Estimated by a model fitted to DFT

At the ML-estimated r2SCAN+rVV10 level, Hf5Ge3(10-10)/GaP(110) (remark: this method failed a lab check: work of separation) shows a work of separation of 2.7 J/m².

At the ML-estimated r2SCAN+rVV10 level, I4/mmm Cs2HgO2(001) on Fm-3m K2SnCl6(100) shows a work of separation of 0.2 J/m².

At the ML-estimated r2SCAN+rVV10 level, PrMg2(100)/BaS(100) (remark: this method failed a lab check: work of separation) shows a work of separation of 0.9 J/m².

At the ML-estimated r2SCAN+rVV10 level, Co2B(110)/CaCrO4(100) (remark: this method failed a lab check: work of separation) shows a work of separation of 1.9 J/m².